Estimates, from a fitted model

ML-estimated band gap [electronvolts]
Ba3Er2(PSe4)4 2.17
Nd4Cl3IO4 4.65
AsRuSe 0.99
Cs6Cu2HCCl13 3.04
Cs2K2MgSn2Cl14 4.23
Na2MnZnS4 (I-4) 1.83
Gd0.8Y1.2O3 5.50
Gd2Tm4S9 2.19
Rb0.94Li0.06CuZrSe3 0.92
CaH0.5Na1.5I2O7 4.19
Cd0.53Pb0.47S 1.71
NaIn3Te5 1.39
NiO0.85F0.15 3.79
HgTeCl4 3.09
Ge2Sb1.94La0.06Te4Se 0.61
Ag3NbSe4 2.05
SnP2Se3O3 2.64
In7O5F11 4.71
In2Te2CrO10 2.71
Rb0.4Cs0.6H 4.32
PrCoO4 1.12
DyLuO3 5.75
LaGaTe2 0.80
Al4SnC4 1.92